ML-r²SCAN gives KNa2PO4 (space group P-42_1c) an optical polarizability of 7.9 Å³ per formula unit.

ML-r2SCAN and r2SCAN+rVV10 predicts that KLi(NH2)2 (space group Pnma) has an optical polarizability of 6.66 Å³ per formula unit.

ML-r²SCAN predicts that La4Ta2O11 (space group P-1) has an optical polarizability of 31.0 Å³ per formula unit.

ML-HSE predicts that MgGa2Te2Se2 (space group Pbcn) has an optical polarizability of 31.2 Å³ per formula unit.

ML-r2SCAN and r2SCAN+rVV10 predicts that La4Bi2S9 (space group Pnma) has an optical polarizability of 64.8 Å³ per formula unit.

ML-r2SCAN and HSE06 gives SnScF6 (space group P-1) an optical polarizability of 9.3 Å³ per formula unit.

ML-HSE gives Nb2Si3Sn3P4O24 (space group P2_12_12) an optical polarizability of 43.8 Å³ per formula unit.

ML-HSE predicts that Ba2MgPAs (space group Cmc2_1) has an optical polarizability of 25.6 Å³ per formula unit.

ML-r2SCAN and HSE06 predicts that Li2CdW2O8 (space group P-1) has an optical polarizability of 17.3 Å³ per formula unit.

ML-HSE predicts that C6H6CrN4S2 (space group P2_12_12_1) has an optical polarizability of 24.4 Å³ per formula unit.

ML-r²SCAN gives Na3Nb12Ag9B8O48 (space group P-3) an optical polarizability of 69 Å³ per formula unit.

ML-r2SCAN and r2SCAN+rVV10 predicts that SbCrSe3 (space group Pnma) has an optical polarizability of 23.1 Å³ per formula unit.